Machine-learning estimates, not calculations

[ML-predicted HSE06 hybrid DFT] α-quartz SiO2 in P3221, interstitial K next to interstitial K: binding energy E_b (neutral defects, isolated defects minus complex) = 3.9 eV
[ML-estimated HSE06 hybrid DFT] monoclinic hafnium oxide in P21/c, no. 14, Sr_Hf-K_Hf associate (remark: shallow levels aren't counted): transition level (3-/5-) above E_v = 2.58 eV
[estimated HSE06 hybrid DFT] zinc-blende gallium arsenide in F-43m, no. 216, N_i-P_Ga associate: binding energy E_b (P_Ga (q = +2) + N_i (q = -1) -> (P_Ga-N_i) (q = +1), isolated defects minus complex) = 1.52 eV
[ML-predicted HSE06 hybrid DFT] rutile tin dioxide in P42/mnm, no. 136, Mg_Sn-F_O associate: binding energy E_b (neutral defects, isolated defects minus complex) = 3.07 eV
[ML-HSE06 hybrid DFT] 4H-SiC in P63mc, Ga on C's site next to interstitial Cu (remark: shallow levels aren't counted): donor level (+/0) above E_v = 0.79 eV
[ML-estimated HSE06 hybrid DFT] tetragonal strontium titanate, Zr_Sr-Zr_Sr associate (remark: shallow levels aren't counted): transition level (4+/2+) above E_v = 3.19 eV
[ML-HSE06 hybrid DFT] hexagonal lanthanum oxide in P-3m1, no. 164, Si_O-Si_La associate: binding energy E_b (Fermi level at the conduction band minimum, isolated defects minus complex) = 1.47 eV
[ML-estimated HSE06 hybrid DFT] monoclinic ZrO2 in P21/c, Ca on Zr's site next to interstitial Na (remark: shallow levels aren't counted): transition level (+/-) above E_v = 1.08 eV
[estimated HSE06 hybrid DFT] periclase (magnesium oxide), K_i-Ag_Mg associate: binding energy E_b (Ag_Mg (q = +1) + K_i (q = +1) -> (Ag_Mg-K_i) (q = +2), isolated defects minus complex) = -0.17 eV
[surrogate HSE06 hybrid DFT] cubic yttrium oxide in Ia-3, no. 206, N_O-C_O associate (remark: shallow levels aren't counted): transition level (5+/3+) above E_v = 2.27 eV
[ML-estimated HSE06 hybrid DFT] beta-gallium oxide, Si_O-Hf_Ga associate (remark: shallow levels aren't counted): transition level (+/-) below E_c = 1 eV
[ML-estimated HSE06 hybrid DFT] cubic diamond (C), Mn on C's site next to P on C's site: binding energy E_b (Mn_C (q = -1) + P_C (q = 0) -> (Mn_C-P_C) (q = -1), isolated defects minus complex) = 1.35 eV
[ML-estimated HSE06 hybrid DFT] monoclinic HfZrO4 (HZO) in Pc, no. 7, V_Hf-N_O associate, chemically ordered alloy (remark: shallow levels aren't counted): triple acceptor level (2-/3-) above E_v = 2.91 eV
[ML-HSE06 hybrid DFT] w-aluminum nitride, Ti_Al-Na_Al associate: binding energy E_b (Na_Al (q = 0) + Ti_Al (q = +1) -> (Na_Al-Ti_Al) (q = +1), isolated defects minus complex) = 0.5 eV
[ML-predicted HSE06 hybrid DFT] diamond cubic Si in Fd-3m, C on Si's site next to interstitial Mn: binding energy E_b (C_Si (q = 0) + Mn_i (q = +1) -> (C_Si-Mn_i) (q = +1), isolated defects minus complex) = 0.07 eV
[estimated HSE06 hybrid DFT] 2H-tungsten disulfide in P63/mmc, no. 194, Y_W-F_S associate (remark: shallow levels aren't counted): double acceptor level (-/2-) above E_v = 1.26 eV